# Machine-learning estimates (not calculations)

With ML-r²SCAN on a learned potential's paths, we obtain for migration of the B vacancy in hexagonal ScB2 (No. 191) (path: the easiest) a migration barrier of 2.28 eV.

Calculations on amorphous Si66Ca22B12 oxide with ML-r2SCAN (remark: a learned potential made the glass) yield a static dielectric constant of 5.78.

Calculations on trigonal NaSb4Te7 (No. 164) with ML-r²SCAN+rVV10 yield a shear modulus of 16.6 GPa.

Calculations on monolayer MoSe2 on NiSi2(110) with ML-r²SCAN+rVV10 with HSE06 band edges (remark: this method failed a lab check) yield an electron barrier of 0.99 eV.

Calculations on Ca6La2Ga4O15 (Cc) with ML-r2SCAN yield a formation energy of -2.93 eV/atom.

Calculations on tetragonal Cs2K2Na4ZnCl10 (No. 139) with ML-r²SCAN+rVV10 yield a hole mass of 3.5 m_e.

Calculations on monoclinic Sm2Zr3GaAu3O12 (No. 7) with ML-r2SCAN yield a hole mass of 2.01 m_e.

With ML-r2SCAN, we obtain for a-HfO2 with a FeAg overlayer (remark: a learned potential made the glass) a unrelaxed work of separation of 0.55 J/m².

With ML-r²SCAN+rVV10, we obtain for a monoclinic K3BN2(100) slab (No. 15) a surface energy of 0.41 J/m2.

Calculations on Cs4SiTe4 (P-43n) with ML-r²SCAN+rVV10 yield a bulk modulus of 13.3 GPa.

With ML-r2SCAN, we obtain for a tetragonal ordered Ge0.5Sn0.5Al(112) slab (No. 139) a surface energy of 0.49 J/m2.

Calculations on non-crystalline Ag0.51Ge0.31Te0.18 with ML-r²SCAN+rVV10 (remark: a learned potential made the glass) yield a formation energy of 0.17 eV/atom.

With ML-r²SCAN+rVV10 with HSE06 band edges, we obtain for the NaMgF3 (010) [Pnma]/BaZnOS (010) [Cmcm] heterojunction a valence offset (film less substrate) of -4.06 eV.

With ML-r2SCAN, we obtain for tetragonal La2ZnGa7 (No. 115) a plasma frequency of 4.19 eV.

With ML-HSE06, we obtain for a triclinic Sr4BVO8(10-1) slab (No. 1) (from the bulk band edges) an ionization energy of 5.44 eV.

With ML-r2SCAN, we obtain for cubic Hf3Zn8Mo9N4 (No. 213) an estimated band gap of 0.00 eV.

With ML-r²SCAN+rVV10, we obtain for rhombohedral Rb6UTe6 (No. 148) a formation energy of -1.11 eV/atom.

Calculations on non-crystalline silicon magnesium oxynitride (Mg/(Si+Mg) = 0.49, N/(N+O) = 0.21) with an ML model of a learned potential yield a density of 2.74 g/cm³.

With ML-r²SCAN+rVV10 with HSE06 band edges, we obtain for substitutional Ni on the As site in monoclinic SbAs3Se6 (No. 11) (remark: further charges may be stable) a transition level above valence band (0/-1) of 0.24 eV.

With ML-r²SCAN+U, we obtain for triclinic Cu2Mn3Sn(PO4)6 (No. 1) a bulk modulus of 130 GPa.

Calculations on rhombohedral PrCu2Ga (No. 166) with ML-r2SCAN (remark: without LO-TO splitting) yield a highest zone-center phonon frequency of 213 cm-1.

With ML-r2SCAN, we obtain for a rhombohedral CaLa3(0001) slab (No. 166) a surface energy of 0.63 J/m2.

With ML-r²SCAN+rVV10 with HSE06 band edges, we obtain for the K3Sb (0001) [P63/mmc]/CdSe (11-20) [P63mc] heterojunction a valence offset (film less substrate) of 1.52 eV.

Calculations on a Hf5Si3/InGaAs2 (110) Schottky junction with ML-r²SCAN with HSE06 band edges (remark: this method failed a lab check) yield an electron barrier of -0.13 eV.